| crystal | space group | functional | result |
|---|---|---|---|
| LaZnPt2Cu | I-4m2 | ML-DFT (r2SCAN) | imaginary dielectric function ε_2 (interband only) at 0.75 eV 48.4 |
| triclinic C14H18Cl4O2 | P-1 | ML-DFT (r2SCAN) | band gap E_g neglecting spin-orbit coupling (r2SCAN) 3.16 eV |
| monoclinic Pt4Ga3Sn | Pm | ML-DFT (r2SCAN) | C11 202 GPa |
| tetragonal SrZnSnTe4 | I-4 | ML-r²SCAN+rVV10 | minimum lattice contribution to the thermal conductivity 0.268 W/m·K |
| rhombohedral Pt3AuSn6 | R-3m | ML-DFT (r2SCAN) | imaginary dielectric function ε_2 (interband only) at 1.5 eV 27.3 |
| monoclinic Al2BGaO6 | P21/c | ML-r²SCAN with spin–orbit coupling | valence-band linear Rashba/Dresselhaus spin-splitting coefficient 0.0000 eV Å |
| cubic CoIrGaPt | F-43m | ML-DFT (r2SCAN) | inverse volume compressibility 236 GPa |
| monoclinic SiSn4GeO12 | P21/c | ML-DFT (r2SCAN) | Poisson ratio (ν) 0.282 |